- Y2Al2InSbO11 (space group No. 2): ML-r²SCAN ΔH_f -2.70 eV per atom
- ordered ZnSe0.5S0.5 (space group No. 1): ML-LDA ΔH_f -0.77 eV per atom